Surrogate-model predictions for materials that may not exist:

[ML-DFT-HSE06] CuPF6 (Fm-3m): sub-bandgap reflectance = 0.030
[ML-DFT-r2SCAN] Ca2Nb2O7 (010) surface (Cmc21), from the bulk band edges: EA = 3.8 eV
[ML-r2SCAN+rVV10 shifted to the HSE06 gap] C2H6Br3TlTe (Pnma): refractive index at 589 nm = 2.2
[ML-r2SCAN+rVV10] C26H32B2 (P-1): predicted direct band gap = 3.0 eV
[ML-DFT-r2SCAN] La5ZnSb3 (P1): largest phonon band gap = 6 1/cm
[ML-r2SCAN with HSE06 band edges] NiO (P63mc), Gd on Ni's site (remark: further charges may be stable; 4f levels left out): (0/-1) thermodynamic transition level below the conduction band edge = 0.1 eV
[ML-r2SCAN+rVV10] Zn2Nb2Te5 (P1): solar energy absorption of an opaque layer = 64 %
[ML-DFT-r2SCAN] Y6Mn2Tl3Ga2P (P-3m1): product of electrical resistivity ρ and carrier mean free path λ = 38 ×10⁻¹⁶ Ω m²
[ML-r2SCAN+rVV10 shifted to the HSE06 gap] C18H22Sb4O8 (P-1): Abbe number V_d = 21
[ML-r2SCAN+U and HSE06] SrCuSb2O5 (P-1): total intensity of the IR-active modes = 5566 km/mol
[ML-r2SCAN+rVV10] Tl2SrMgI6 (I4/m): theoretical density = 5.3 g cm⁻³
[ML-DFT-r2SCAN] Hf4Ni11Rh3 (Im-3m): theoretical density = 12 g cm⁻³
[ML-DFT-r2SCAN] HfZr3HN2 (C2/m): elastic modulus = 237 GPa
[ML-r2SCAN+U shifted to the HSE06 gap] Sr(VO)2(RuO4)2 (Fdd2): static refractive index n(0) = 2.7
[ML-r2SCAN+rVV10] film of P-3m1 ZrS2(0001) on Fm-3m PbSe(110): shortest nearest-neighbor distance across the interface = 3.2 angstrom
[ML-r2SCAN+U] NiSnO3 (R-3c): hole eff. mass (ab plane) = 5 m_0